monoclinic ScBiSr2O6 [P21/c, #14], C dopant on an O site by ML-DD-RSH-CAM (remark: further charges may be stable) -> charge-state transition level (-/0) referenced to the VBM 3.88 eV
orthorhombic Al4InSb5 [Imm2, #44], Mn dopant on an In site by ML-DFT-HSE06 (remark: further charges may be stable) -> charge-state transition level (-/0) referenced to the VBM 0.08 eV
monoclinic C2H12O4S [P21/c, #14], O interstitial by ML-DD-RSH-CAM (remark: further charges may be stable) -> charge-state transition level (-/0) referenced to the VBM 5.33 eV
ZnC2O4 [P21/c], Br on O's site by ML-DD-RSH-CAM (remark: further charges may be stable) -> charge-state transition level (-/0) referenced to the VBM 6.26 eV